Task: estimate the ML-r2SCAN meta-GGA result for AlCoRu2 [P4/m, no. 83].
Answer: elastic stiffness constant C44 156.1 GPa